Surrogate-model predictions

| formula | symmetry | case | method | remark | result |
|---|---|---|---|---|---|
| zinc-blende CdTe | - | Al_Cd-Br_Te pair | ML-HSE06 | shallow levels aren't counted | +2/0 charge-state transition energy above the VBM 1.41 eV |
| β-Ga2O3 | C2/m | rhenium at a gallium site beside a nitrogen atom occupying an oxygen site | estimated HSE06 | shallow levels aren't counted | location of ε(0/-1) above the valence band edge 4.15 eV |
| wurtzite GaN | - | vacancy of Ga next to interstitial N | estimated HSE06 | shallow levels aren't counted | +2/+1 thermodynamic level (from VBM) 0.73 eV |
| α-quartz SiO2 | - | Be occupying one Si site next to a single As atom replacing Si | ML-HSE06 | shallow levels aren't counted | thermodynamic 0/-1 level above the valence band 2 eV |
| fluorite CeO2 | - | vacancy on the Ce sublattice with In occupying one Ce site as its nearest neighbour | ML-predicted HSE06 | shallow levels aren't counted | energy of the -1/-2 transition above the valence band top 1.49 eV |
| monoclinic HfO2 | - | complex of O in place of one Hf atom and substitutional Y on the Hf sublattice | ML-estimated HSE06 | shallow levels aren't counted | transition level above valence band (-4/-5) 4.74 eV |
| monoclinic ZrO2 | - | complex of substitutional N on the O site and As on the Zr sublattice at nearest-neighbour separation | ML-estimated HSE06 | shallow levels aren't counted | transition level above valence band (+5/+4) 0.81 eV |
| zinc-blende GaAs | F-43m | nearest-neighbor pair of a Li interstitial and S in place of one As atom | estimated HSE06 | shallow levels aren't counted | transition level above valence band (+2/0) 1.14 eV |
| wurtzite BeO | P63mc | vacant Be site adjacent to In on the Be sublattice | surrogate HSE06 | shallow levels aren't counted | transition level above valence band (+2/+1) 0.3 eV |
| HfZrO4 | Pc | nearest-neighbor pair of strontium substituting for hafnium and hafnium on the oxygen site, an ordered alloy | ML-HSE06 | shallow levels aren't counted | transition level above valence band (-2/-3) 5.12 eV |
| zinc-blende GaP | F-43m | one Ta atom in place of a host Ga atom and substitutional N on the P site side by side | ML-HSE06 | shallow levels aren't counted | transition level above valence band (+2/+1) 0.61 eV |
| fluorite CaF2 | - | single P atom replacing F with the Cl_F substitutional defect as its nearest neighbour | ML-HSE06 | shallow levels aren't counted | transition level above valence band (+6/+4) 2.08 eV |
| β-Si3N4 | - | P_N substitutional defect with Nb on the Si sublattice as its nearest neighbour | ML-estimated HSE06 | shallow levels aren't counted | -1/-2 ionization level above the VBM 5.37 eV |
| 2H-WS2 | P63/mmc | first-neighbour pair formed by a vacancy left by a missing W atom and substitutional Be on the W site | ML-HSE06 | shallow levels aren't counted | transition level above valence band (-1/-2) 0.67 eV |
| 3C-SiC | F-43m | Co on the Si site paired with O at a C site | surrogate HSE06 | shallow levels aren't counted | ε(+2/+1) − E_V 0 eV |
| sapphire (Al2O3) | - | nearest-neighbor pair of Na on the Al site and a C_Al substitution | ML-predicted HSE06 | shallow levels aren't counted | thermodynamic -1/-2 level above the valence band 5.72 eV |
| zinc-blende GaSb | F-43m | Sn on Ga's site next to a vacancy of Sb | surrogate HSE06 | shallow levels aren't counted | transition level above valence band (+2/0) 0.19 eV |
| rutile GeO2 | - | Na_Ge-Si_O pair | ML-predicted HSE06 | shallow levels aren't counted | transition level above valence band (+5/+3) 1.02 eV |
| rutile SnO2 | - | substitutional gallium on the tin sublattice next to silicon in place of one tin atom | ML-predicted HSE06 | shallow levels aren't counted | transition level above valence band (+1/0) 0.53 eV |
| bulk 2H-MoS2 | - | Cl_i interstitial paired with an O atom at an interstitial site | surrogate HSE06 | shallow levels aren't counted | ε(0/-1) above the valence band maximum 1.17 eV |
| cubic Y2O3 | Ia-3 | Ge at a site normally held by Y in the first coordination shell of substitutional S on the O site | surrogate HSE06 | shallow levels aren't counted | transition level above valence band (+3/+1) 1.54 eV |
| bixbyite In2O3 | Ia-3 | empty In lattice site immediately neighbouring the C-on-O substitution | estimated HSE06 | shallow levels aren't counted | position of the +3/+2 level above the VBM 2.21 eV |
| crystalline InGaZnO4, with Ga and Zn ordered in rows | - | Lu_Zn-Fe_i complex | surrogate HSE06 | shallow levels aren't counted | ε(+3/+2) referenced to the valence band edge 1.27 eV |
| diamond cubic Si | Fd-3m | As_Si substitution next to Mg replacing a Si atom | ML-predicted HSE06 | shallow levels aren't counted | 0/-1 level, VBM-referenced 0.33 eV |